Machine-learning estimates, not calculations

| Crystal | System | Method | Migration barrier [eV] |
|---|---|---|---|
| aluminium nitride (AlN) | silver diffusing interstitially, q = +2 | ML-estimated r2SCAN | 1 |
| indium monophosphide (InP) | molybdenum diffusing interstitially, q = +2 | surrogate r2SCAN | 1.12 |